Surrogate-model predictions

crystal  space group  case  functional  remark  result
hafnia  Pca2_1, #29  As incorporated on the Hf sublattice complexed with Sc incorporated on the Hf sublattice  estimated HSE06  shallow levels aren't counted  (4-/2-) transition level above the valence band 4.99 eV
monoclinic ZrO2  P21/c  Zn on Zr's site next to interstitial F  ML-predicted HSE06  shallow levels aren't counted  (3-/-) transition level above the valence band 2.01 eV